Surrogate-model predictions (not simulated directly).

[ML-r²SCAN + SOC] CaUO4 in Pbcm: conduction spin splitting coefficient α = 0.0000 eV Å
[ML-r²SCAN + SOC] CdO6PaSb in P-31c: conduction spin splitting coefficient α = 0.0000 eV Å
[ML-r²SCAN + SOC] NaBiO2 in P-1: conduction spin splitting coefficient α = 0.0000 eV Å
[ML-r²SCAN + SOC] C9H4F3IO in P-1: conduction spin splitting coefficient α = 0.0000 eV Å
[ML-r²SCAN + SOC] B4CuEr2O10 in P21/c: conduction spin splitting coefficient α = 0.0000 eV Å
[ML-r²SCAN + SOC] H18N2Si19 in P-1: conduction spin splitting coefficient α = 0.0000 eV Å
[ML-r²SCAN + SOC] Cs2Np3O12Rb in R-3m: conduction spin splitting coefficient α = 0.0000 eV Å
[ML-r²SCAN + SOC] Cu2RbS4V in Ama2: conduction spin splitting coefficient α = 0.0655 eV Å
[ML-r²SCAN + SOC] C14H20ClRuN2Te in P-1: conduction spin splitting coefficient α = 0.0000 eV Å
[ML-r²SCAN + SOC] O36RhSb3V12 in P-1: conduction spin splitting coefficient α = 0.0000 eV Å
[ML-r²SCAN + SOC] LaF3 in P63/m: conduction spin splitting coefficient α = 0.0000 eV Å
[ML-r²SCAN + SOC] BiInO5Sr2 in Cmc21: conduction spin splitting coefficient α = 0.2400 eV Å
[ML-r²SCAN + SOC] As3BaRb in C2/m: conduction spin splitting coefficient α = 0.0000 eV Å
[ML-r²SCAN + SOC] C16H24Cl2N4O2Mo2 in P-1: conduction spin splitting coefficient α = 0.0000 eV Å
[ML-r²SCAN + SOC] FTe in C2/m: conduction spin splitting coefficient α = 0.0000 eV Å
[ML-r²SCAN + SOC] C14H6CoKN2O8 in I41/a: conduction spin splitting coefficient α = 0.0000 eV Å